Values estimated by a neural network for known or invented materials (not simulated directly)

PdFeAs<sub>2</sub>Se<sub>2</sub> (P2<sub>1</sub>) / ML-r2SCAN (remark: without LO-TO splitting) / highest phonon wavenumber at q = 0 (without LO–TO splitting) 307 cm^-1